{"compound": "Al0.5625Ga0.4375As0.9375P0.0625/In0.5Al0.3125Ga0.1875P on Si0.25Ge0.75(001)", "method": "ML-HSE06 + spin-orbit coupling", "estimated bandgap of In0.5Al0.3125Ga0.1875P [eV]": 2.1}
{"compound": "In0.4375Ga0.5625As/In0.625Al0.375As0.8125P0.1875 on InP(001)", "method": "ML-HSE06 + spin-orbit coupling", "estimated bandgap of In0.625Al0.375As0.8125P0.1875 [eV]": 1.3}
{"compound": "Ga0.75Al0.25As/Al0.5Ga0.5As0.625Sb0.375 grown on GaAs(001)", "method": "ML-HSE06 + spin-orbit coupling", "estimated bandgap of Al0.5Ga0.5As0.625Sb0.375 [eV]": 1.3}
{"compound": "In0.5Ga0.5As/Al0.6875Ga0.3125As on InP(110)", "method": "ML-HSE06 + spin-orbit coupling", "estimated bandgap of Al0.6875Ga0.3125As [eV]": 1.5}
{"compound": "Ga0.1875Al0.8125P/Mg0.75Cd0.25S grown on In0.5Ga0.5P(001)", "method": "ML-HSE06 + spin-orbit coupling", "estimated bandgap of Cd0.25Mg0.75S [eV]": 3.7}
{"compound": "Zn0.375Cd0.3125Mg0.3125Se/Al0.875Ga0.125As0.6875Sb0.3125 grown on InP(001)", "method": "ML-HSE06 + spin-orbit coupling", "estimated bandgap of Al0.875Ga0.125As0.6875Sb0.3125 [eV]": 1.6}
{"compound": "Mg0.75Hg0.25Te/Hg0.125Cd0.875S0.125Te0.875 grown on CdTe(001)", "method": "ML-HSE06 + spin-orbit coupling", "estimated bandgap of Hg0.125Cd0.875S0.125Te0.875 [eV]": 0.9}
{"compound": "Al0.625Ga0.375As0.375P0.625/In0.25Ga0.75As0.25P0.75 grown on GaAs(001)", "method": "ML-HSE06 + spin-orbit coupling", "estimated bandgap of In0.25Ga0.75As0.25P0.75 [eV]": 1.8}
{"compound": "GaSb/GaSb0.375As0.625 grown on InAs(001)", "method": "ML-HSE06 + spin-orbit coupling", "estimated bandgap of GaAs0.625Sb0.375 [eV]": 0.29}
{"compound": "In0.5Ga0.5As0.5625P0.4375/InAs grown on GaAs(001)", "method": "ML-HSE06 + spin-orbit coupling", "estimated bandgap of InAs [eV]": 0.36}
{"compound": "CdTe/Mg0.875Cd0.125Te grown on InP(001)", "method": "ML-HSE06 + spin-orbit coupling", "estimated bandgap of Cd0.125Mg0.875Te [eV]": 1.9}
{"compound": "In0.625Ga0.375As0.6875P0.3125/Al0.875Ga0.125As0.25Sb0.75 grown on In0.625Al0.375As(001)", "method": "ML-HSE06 + spin-orbit coupling", "estimated bandgap of Al0.875Ga0.125As0.25Sb0.75 [eV]": 1.3}
{"compound": "In0.8125Ga0.1875As0.4375Sb0.5625/In0.5625Ga0.4375As0.9375Sb0.0625 on GaAs(110)", "method": "ML-HSE06 + spin-orbit coupling", "estimated bandgap of In0.5625Ga0.4375As0.9375Sb0.0625 [eV]": 0.58}
{"compound": "Cd0.3125Zn0.6875Se/Al0.5625In0.4375As grown on InP(110)", "method": "ML-HSE06 + spin-orbit coupling", "estimated bandgap of In0.4375Al0.5625As [eV]": 1.5}
{"compound": "InAs/In0.75Al0.25Sb on InAs(001)", "method": "ML-HSE06 + spin-orbit coupling", "estimated bandgap of In0.75Al0.25Sb [eV]": 0.56}
{"compound": "In0.0625Al0.0625Ga0.875P/Al0.75Ga0.25P0.875Sb0.125 on GaAs(110)", "method": "ML-HSE06 + spin-orbit coupling", "estimated bandgap of Al0.75Ga0.25P0.875Sb0.125 [eV]": 1.7}
{"compound": "AlSb0.3125P0.6875/Ge grown on Si0.25Ge0.75(001)", "method": "ML-HSE06 + spin-orbit coupling", "estimated bandgap of Ge [eV]": 0.7}
{"compound": "MgSe/In0.4375Al0.4375Ga0.125As0.375P0.125Sb0.5 grown on InAs(110)", "method": "ML-HSE06 + spin-orbit coupling", "estimated bandgap of In0.4375Al0.4375Ga0.125As0.375P0.125Sb0.5 [eV]": 0.9}
{"compound": "GaSb0.6875As0.3125/GaSb grown on In0.125Al0.875Sb(001)", "method": "ML-HSE06 + spin-orbit coupling", "estimated bandgap of GaSb [eV]": 0.40}
{"compound": "AlP0.0625Sb0.9375/In0.3125Al0.625Ga0.0625As0.375Sb0.625 on InAs(001)", "method": "ML-HSE06 + spin-orbit coupling", "estimated bandgap of In0.3125Al0.625Ga0.0625As0.375Sb0.625 [eV]": 1.2}
{"compound": "In0.6875Ga0.3125As/GaAs on GaAs(001)", "method": "ML-HSE06 + spin-orbit coupling", "estimated bandgap of GaAs [eV]": 1.3}
{"compound": "In0.1875Ga0.8125P/In0.375Ga0.625P on GaAs(001)", "method": "ML-HSE06 + spin-orbit coupling", "estimated bandgap of In0.375Ga0.625P [eV]": 1.9}
{"compound": "Ga0.0625Al0.9375As/In0.1875Ga0.8125As0.625P0.375 grown on GaAs(110)", "method": "ML-HSE06 + spin-orbit coupling", "estimated bandgap of In0.1875Ga0.8125As0.625P0.375 [eV]": 1.5}
{"compound": "Cd0.625Zn0.375Se/InP grown on Zn0.625Cd0.375Se(001)", "method": "ML-HSE06 + spin-orbit coupling", "estimated bandgap of InP [eV]": 1.4}